# Output of a DFT surrogate for materials that may not exist (not simulated directly)

[ML-r²SCAN+rVV10] Li2S (110) deposited on TaSb2 (20-1) (remark: this method failed a lab check): interface separation energy = 0.49 J m-2